Output of a DFT surrogate for known or invented materials (not simulated directly).

Q: What does ML-r²SCAN+rVV10 give for a-In19.5Zr9.2Al9.5O61.8 (remark: a learned potential made the glass)?
A: The density is 5.69 g/cm³.

Q: What does ML-DFT-r2SCAN give for Bi2PdNiHf2 [No. 122] (at a temperature of 300 K)?
A: The isotopically pure lattice thermal conductivity is 7.3 W/(m K).

Q: What does ML-DFT-r2SCAN give for AlCoMo4Ti2 [No. 166]?
A: The plasma frequency is 2.97 eV.

Q: What does ML-DFT-r2SCAN give for CuRhZr4 [No. 97]?
A: The plasma frequency is 2.87 eV.

Q: What does ML-DFT-HSE06 give for the (100) surface of Na3H5P4O14 [C2/c] (from the bulk band edges)?
A: The ionization potential is 8.42 eV.

Task: estimate the ML-DFT-r2SCAN result for a Pd5P2(110) slab [No. 15].
Answer: work function 4.74 eV

Task: estimate the ML-DFT-r2SCAN result for BeAg2F4 [No. 60] (remark: without LO-TO splitting).
Answer: highest zone-center phonon frequency 840 cm⁻¹

Q: What does ML-r²SCAN+rVV10 give for P-4m2 Ga2AsP(001) [zincblende (100)] on I4/mmm BaO2(001) (remark: this method failed a lab check)?
A: The work of separation is 0.73 J/m².

Task: estimate the ML-DFT-HSE06 result for an Er_{Ca} center in ordered CaTi0.5Zr0.5SiO5 [No. 2] (remark: further charges may be stable; 4f levels left out).
Answer: transition level above valence band (+1/0) 3.98 eV

Task: estimate the ML-DFT-r2SCAN result for RaBa2BAsO3 [No. 194].
Answer: static dielectric constant 16.0

Q: What does ML-HSE06 with spin–orbit coupling give for a GaSb0.625P0.375/In0.5625Al0.0625Ga0.375As heterostructure on InP(001) (remark: this method failed a lab check)?
A: The hole barrier from the first layer into the second is 0.41 eV.

Q: What does ML-DFT-r2SCAN give for Zn3V2O8 [Cmce]?
A: The static dielectric constant is 13.5.